Rough figures, taken from calculations and perturbed at random.

Here the E_bind for neutral pair from neutral constituents (energy cost of separating the pair) for a substitutional phosphorus impurity at the germanium site next to a hydrogen interstitial in zinc-blende Si0.5Ge0.5 (F-43m, ordered alloy phase) is given by approximate HSE06 hybrid DFT as 1.9 eV.
The short answer is that the approximate HSE06 hybrid DFT E_bind for neutral pair from neutral constituents (energy cost of separating the pair) for Ga on Al's site next to interstitial O in alpha-Al2O3 (R-3c) is about -0.1 eV.
In approximate HSE06 hybrid DFT, the E_bind for neutral pair from neutral constituents (energy cost of separating the pair) associated with Hf on Zr's site next to a vacancy of Zr in monoclinic ZrO2 (P21/c) (remark: the host may rearrange around Hf_Zr–v_Zr(0); Hf_Zr–v_Zr can rearrange into a lower defect; the host may rearrange around v_Zr(0); v_Zr can rearrange into a lower defect) is -0.2 eV.
[approximate HSE06 hybrid DFT] The E_bind for neutral pair from neutral constituents (energy cost of separating the pair) for As on Si's site next to vanadium (V, which isn't a vacancy) on Si's site in 4H-SiC (P63mc) is 1.71 eV.
